Surrogate-model predictions

ML-estimated r2SCAN+rVV10 gives P4/mmm CoPt(101) on Pmn21 WTe2(001) a work of separation of 1.21 J/m².
ML-estimated r2SCAN+rVV10 gives fcc cobalt(100) grown on silica(001) (I-42d) (remark: this method failed a lab check: work of separation) a work of separation of 2.24 J/m².
ML-estimated r2SCAN+rVV10 predicts that SnF3(110) grown on Ba2BiSbO6(10-14) has a work of separation of 0.84 J/m².
ML-estimated r2SCAN+rVV10 gives silver sulfate (011) grown on barium hydride (100) a work of separation of 1.56 J/m².